Surrogate-model predictions

Task: estimate the ML-estimated HSE06 result for Ga at an O site paired with Sn at a Si site in α-quartz SiO2.
Answer: energy gain upon Ga_O(0) + Sn_Si(0) → Ga_O–Sn_Si(0) 1.43 eV

Q: What does estimated HSE06 give for the 1NN complex of the Ti vacancy with a single Sr atom replacing Ti in rutile TiO2?
A: The equilibrium binding energy at the host's own trapped hole's level is -2.26 eV.

Task: estimate the surrogate HSE06 result for the Se monovacancy with C at a site normally held by Zn as its nearest neighbour in zinc-blende ZnSe.
Answer: binding energy (positive if they attract) (Fermi level at mid-gap) 1.11 eV

Q: What does estimated HSE06 give for the C_O-Ga_Al pair in rhombohedral LaAlO3?
A: The complex binding energy with E_F at the valence band's top is 0.08 eV.

Q: What does estimated HSE06 give for Ti on the In sublattice and a single Cl atom replacing O on neighbouring sites in bixbyite In2O3 (Ia-3)?
A: The complex binding energy with E_F at mid-gap is -0.38 eV.

Q: What does ML-HSE06 give for the S_C-F_i complex in diamond (C)?
A: The complex binding energy for total charge 0 is 1.83 eV.

Task: estimate the surrogate HSE06 result for the Sn_Ga-Li_i complex in β-Ga2O3.
Answer: binding energy (attraction positive) for Sn_Ga(+1) + Li_i(+1) → Sn_Ga–Li_i(+2) -0.39 eV

Q: What does estimated r2SCAN give for the Zr_Ga-V_Ga pair in charge state -2 in GaN (P63mc) (wurtzite)?
A: The diffusion barrier is 2.35 eV.

Q: What does ML-r2SCAN give for substitutional Bi on the Si sublattice diffusing with a Si vacancy in the -2 charge state in 3C-SiC?
A: The energy barrier for diffusion (excluding formation) is 3.69 eV.

Q: What does ML-predicted HSE06 give for Ru interstitial in the +1 charge state in GaSb (zinc-blende)?
A: The migration barrier is 0.74 eV.

Task: estimate the ML-predicted HSE06 result for Mg on the Zr sublattice with an extra O atom between lattice sites as its nearest neighbour in monoclinic ZrO2 (P21/c).
Answer: binding energy with the Fermi level at mid-gap 0.22 eV

Q: What does ML-predicted HSE06 give for the 1NN complex of a single Ti vacancy with C on the O sublattice in tetragonal SrTiO3 (remark: shallow levels aren't counted)?
A: The transition level above valence band (+2/0) is 2.28 eV.

Task: estimate the surrogate HSE06 result for a vacancy of O next to interstitial vanadium (V, which isn't a vacancy) in monoclinic HfO2 (P21/c) (remark: shallow levels aren't counted).
Answer: transition level below conduction band (-1/-2) 0.44 eV

Task: estimate the ML-predicted HSE06 result for a manganese interstitial beside substitutional sulfur on the silicon sublattice in c-Si.
Answer: binding energy of the pair in charge state +1 1.56 eV

Task: estimate the ML-estimated HSE06 result for the Mn interstitial in the first coordination shell of Y at a site normally held by Al in α-Al2O3 (R-3c).
Answer: complex binding energy, Y_Al(0) + Mn_i(+2) → Y_Al–Mn_i(+2) 0.21 eV

Q: What does ML-HSE06 give for the O_Zn substitutional defect next to Ge on the Zn sublattice in wurtzite ZnO (P63mc)?
A: The pair binding energy for a Fermi level at the conduction band's bottom is 2.23 eV.

Task: estimate the surrogate r2SCAN result for Y_Ga + V_Ga complex [-3] in GaP (zinc-blende).
Answer: migration barrier 2.34 eV

Q: What does ML-estimated HSE06 give for the As_Al-Zr_Al complex in wurtzite AlN (remark: shallow levels aren't counted)?
A: The +1/0 charge-state transition energy above the VBM is 4.15 eV.

Task: estimate the ML-r2SCAN result for Te on O moving with a neighbouring V_O [0] in litharge-type SnO.
Answer: long-range migration barrier 2.26 eV

Q: What does estimated HSE06 give for a complex of substitutional Cl on the N sublattice and a Be interstitial in c-BN (remark: shallow levels aren't counted)?
A: The +1/0 level, VBM-referenced is 4.98 eV.

Q: What does surrogate HSE06 give for the Al_Mo-Nb_Mo complex in bulk 2H-MoS2 (remark: shallow levels aren't counted)?
A: The -2/-3 thermodynamic level (from VBM) is 0.94 eV.

Task: estimate the ML-HSE06 result for substitutional C on the O site as a nearest neighbour of one C atom in place of a host O atom in ceria (CeO2) (Fm-3m).
Answer: charge-neutral pair binding energy 3.52 eV

Q: What does surrogate HSE06 give for the -2 state of the Si_Zn-V_Zn pair in zinc-blende ZnTe?
A: The diffusion barrier is 1.72 eV.

Q: What does ML-HSE06 give for the complex formed by vanadium in an interstitial position and a F-for-O substitution in cassiterite (SnO2)?
A: The E_bind ((F_{O}-vanadium_{i})^{4+} from F_{O}^{1+} + vanadium_{i}^{3+}, positive if bound) is -1 eV.